Estimates, from a fitted model

For each compound: ML-estimated heat conductivity [W/mK]; ML-estimated modulus of compression [gigapascals]; ML-estimated atomic volume Ω [Å³/atom]
Mg3Co is 24.5, 59, 18.45
Ga₂SrSiS₆ is 0.96, 45.9, 22.0
Cs4CdI6 is 0.368, 10.0, 48.4
gallium silver sulfide Ga₅AgS₈ (Fd3̄m, cubic) is 2.41, 61, 20.6
intermetallic Bi₂Er₆Zn (P6̄2m, hexagonal) is 3.04, 60, 27.3
titanium niobium carbide Ti₀.₄Nb₀.₆C is 40.6, 279, 10.73
As₂Te₂O₉ is 3.07, 47.9, 13.94
cesium silver telluride Cs₃AgTe₂ is 0.60, 12.7, 48.5
Tl₃SbSe₃ is 0.318, 19.2, 29.5
neodymium aluminum sulfide Nd₃AlS₆ is 1.31, 74, 22.8
CuSAu is 1.17, 64, 18.17
intermetallic YbVBi is 3.29, 55, 24.5
barium terbium bromide Ba₂TbBr₇ is 0.461, 26.5, 32.8
Ag0.05Li1.95IrO3 is 4.25, 110, 9.28
aluminum selenide Al₂Se is 22.7, 56, 20.8
SnSr₄SeO₅ is 1.69, 84, 17.70
europium praseodymium selenide EuPr₂Se₄ is 1.07, 64, 26.7
zinc rhodium sulfide ZnRhS₂ is 5.8, 89, 18.04
strontium calcium palladium oxide Sr₃CaPdO₆ is 1.89, 118, 14.09
cesium manganese antimonide Cs₆Mn₃Sb₄ is 0.93, 15.3, 40.7
KAg3S2 is 0.470, 40.9, 22.2
NdZn0.048Be0.752Sb2 is 11.6, 74, 24.1
BaSnTe3 is 0.439, 26.0, 36.3
Sm2Ge2O7 is 2.56, 139, 13.20